Machine-learning estimates, not calculations

| Formula | Theory | Remark | Work of separation [J/m²] |
|---|---|---|---|
| hexagonal Pt₂Ge(10-11)/monoclinic HfO₂(11-1) | ML-estimated r2SCAN+rVV10 | this method failed a lab check: work of separation | 1.31 |